Ga₁₀N₄O₉ (space group P1, no. 1) by ML-r2SCAN meta-GGA -> shear modulus 73 GPa
Bi₃Ge₂Ir₁₅ (space group Pmma, no. 51) by ML-r2SCAN meta-GGA -> bulk modulus K 168 GPa
FeLiO₈W₂ (space group P1̄, no. 2), T = 300 K by ML-r2SCAN+U -> phonon thermal conductivity of the isotopically pure crystal 2.5 W m-1 K-1
1L WSe₂ contacted by 1T-TaS₂ by ML-r2SCAN+rVV10 with HSE06 band edges (remark: this method failed a lab check) -> Schottky barrier Φ_n 1.5 eV
HfZrON glass (22.8 at.% Hf, 14.6 at.% Zr, 38.2 at.% O and 24.4 at.% N) by ML-r2SCAN+rVV10 (remark: a learned potential made the glass) -> energy of formation from the elements -2.9 eV atom⁻¹
tantalum zirconium barium oxide glass (Ta₀.₄₈Zr₀.₃₃Ba₀.₁₉O₂.₀₅) by ML-r2SCAN+rVV10 (remark: a learned potential made the glass) -> Young's modulus E 87 GPa
ZnAsSe₃ homobilayer by ML-r2SCAN+rVV10 (remark: this method failed a lab check) -> ideal work of separation 0.27 J m⁻²
Ag₂₃F₈S₈Tl (010) (space group P1, no. 1) by ML-r2SCAN meta-GGA -> surface energy σ 0.3 J m⁻²
YIn/ZnO(0001̄) Schottky junction by ML-r2SCAN with HSE06 band edges (remark: this method failed a lab check) -> Schottky barrier Φ_n -0.1 eV
Sr3P6O6N8 (space group P-3), Li on Sr's site by ML-DD-RSH-CAM (remark: further charges may be stable) -> acceptor ionization energy (0/−1) 1.2 eV
N-Si-Co-B glass (30 at.% Si, 20 at.% Co and 13 at.% B, balance N, density 2.743 g/cm³) by ML-r2SCAN+rVV10 (remark: a learned potential made the glass) -> Young's modulus E 229 GPa
Na₂O₂Se₂U (space group C2/m, no. 12) by ML-HSE06 hybrid DFT -> predicted energy gap 2.0 eV